Approximate values: calculated results with some random noise added.

Within approximate DFT-HSE06, the binding energy (positive if they attract) (between neutral defects) for the (C_O + Ti_Al) complex in alpha-Al₂O₃ comes to 2.5 eV.
The binding energy (positive if they attract) (between neutral defects) obtained with approximate DFT-HSE06 for the (F_O + F_O) complex in rutile TiO₂ (P4₂/mnm) (remark: sensitive to the host's soft mode) is -0.2 eV.
In approximate DFT-HSE06, the binding energy (positive if they attract) (between neutral defects) associated with Li on Mg's site next to interstitial H in MgO (Fm-3m) is about 5.6 eV.
For the (B_Si + Hᵢ) complex in tetragonal HfSiO₄ (I4₁/amd), the binding energy (positive if they attract) (between neutral defects) expected from approximate DFT-HSE06 is 6.2 eV.
Within the approximate DFT-HSE06 approximation, the binding energy (positive if they attract) (between neutral defects) for the (Al_C + B_C) complex in cubic C (Fd3̄m) takes the value 2.52 eV.
The value we adopt for the approximate DFT-HSE06 binding energy (positive if they attract) (between neutral defects) of the (N_O + Zn_Cu) complex in cuprite Cu₂O is 1.80 eV.
Our approximate DFT-HSE06 estimate of the binding energy (positive if they attract) (between neutral defects) for the (N_O + Ta_Sn) complex in rutile SnO₂ is 1.3 eV.
